Estimates for ideal, clean interfaces

compound; functional; remark; interfacial work of separation [J/m^2]
Im3̄m Ta(110)/Cmcm FeAl₆(111) interface; ML-estimated r2SCAN+rVV10; -; 3.82
Pm3̄m CsPbF₃(110)/P2₁/c Ba₃P₁₄(010) interface; ML-estimated r2SCAN+rVV10; -; 0.64
I4₁/amd Zr₉S₂(001)/P4/nmm BaHCl(001) interface; ML-estimated r2SCAN+rVV10; this method failed a lab check: work of separation; 0.65
Pm3̄m YbIn(111)/P3̄1m Ta₂N(0001) interface; ML-estimated r2SCAN+rVV10; -; 3.03
Amm2 BaTiO3(100) on Pnma SrHfO3(101); ML-estimated r2SCAN+rVV10; -; 3.07
Fm-3m ScAs(100) on Fd-3m HfMo2(110); ML-estimated r2SCAN+rVV10; -; 2.62
P6₃/mmc C(0001)/Fm3̄m ZrO₂(110) interface; ML-estimated r2SCAN+rVV10; this method failed a lab check: work of separation; 0.42
C2/c BiVO₄(010)/R3̄m CaCN₂(011̄2) interface; ML-estimated r2SCAN+rVV10; -; 0.85
Fm-3m LaS(100) on P63/mmc YCuO2(11-20); ML-estimated r2SCAN+rVV10; this method failed a lab check: work of separation; 1.49
CuZn(110) on GaN(11−20) (wurtzite structure); ML-estimated r2SCAN+rVV10; this method failed its lab check; 1.64
Fm3̄m GeTe(100)/I4/mmm Ca₄P₂O(001) interface; ML-estimated r2SCAN+rVV10; -; 0.91
Rh(111)–LiGaO₂(100) interface; ML-estimated r2SCAN+rVV10; this method failed a lab check: a work of adhesion's change between two substrates; 2.07
P6₃/mcm Zr₅Si₃(101̄0)/Fm3̄m Al(110) interface; ML-estimated r2SCAN+rVV10; -; 3.3
I4/mmm VNi3(101) on Fm-3m Rh2P(111); ML-estimated r2SCAN+rVV10; -; 4.06
Fd3̄m LaRh₂(111)/I4/mcm V₅Si₃(101) interface; ML-estimated r2SCAN+rVV10; -; 3.51
Fm-3m CaF2(111) on Fddd RuAl2(111); ML-estimated r2SCAN+rVV10; -; 0.57
Fm3̄m HfO₂(111)/Fm3̄m PbSe(100) interface; ML-estimated r2SCAN+rVV10; -; 0.56
P4/nmm InBi(001)/Fd3̄m C(110) interface; ML-estimated r2SCAN+rVV10; this method failed a lab check: work of separation; 1.52
P4₂/mnm MoO₂(100)/F4̄3m GaAs(110) interface; ML-estimated r2SCAN+rVV10; this method failed a lab check: work of separation; 0.57
Pm-3m TbMg(100) on P63/mcm Zr5Si3(10-10); ML-estimated r2SCAN+rVV10; -; 2.8
P63/m Nb3Te4(10-10) on P6/mmm LaGa2(0001); ML-estimated r2SCAN+rVV10; -; 1.65
P2/c InTaO4(010) on Pnma Ca2Sn(100); ML-estimated r2SCAN+rVV10; -; 1.68
Pnnm CaCl2(100) on Cmc21 Ag2GeS3(110); ML-estimated r2SCAN+rVV10; -; 0.23
P6/mmm AlB₂(101̄1)/P4₂/mnm Ti₂N(110) interface; ML-estimated r2SCAN+rVV10; -; 3.69
P-3m1 Ta2C(0001) on P6/mmm LaCu2(0001); ML-estimated r2SCAN+rVV10; -; 4.06
P4/mmm MnPd(110) on P63mc MgTe(10-10); ML-estimated r2SCAN+rVV10; this method failed a lab check: work of separation; 1.21
R-3m MoB2(10-11) on C2/c LaNbO4(010); ML-estimated r2SCAN+rVV10; this method failed a lab check: work of separation; 1.42
Fm3̄m HfO₂(111)/Fm3̄m LiCl(100) interface; ML-estimated r2SCAN+rVV10; -; 0.33
Cmce Bi₂TeO₆(010)/P6₃mc ZnO(112̄0) interface; ML-estimated r2SCAN+rVV10; -; 2.22
Fm3̄m NaBr(110)/C2/m BaBiO₃(111) interface; ML-estimated r2SCAN+rVV10; -; 0.59
Cmcm SrSn(001)/R3̄m Ba₃V₂O₈(0001) interface; ML-estimated r2SCAN+rVV10; this method failed a lab check: work of separation; 0.48
Pm3̄m VIr₃(100)/Pm3̄m HoMg(100) interface; ML-estimated r2SCAN+rVV10; -; 4.69